Machine-learning estimates, not calculations

## ZrO2 (P21/c), N in interstitial configuration with charge +1, monoclinic
ML-estimated r2SCAN results
migration barrier: 2.36 eV

## diamond cubic Si (Fd-3m), nearest-neighbor pair of Au on the Si site and Au substituting for Si
estimated HSE06 results
remark: shallow levels aren't counted
0/-1 ionization level above the VBM: 0.67 eV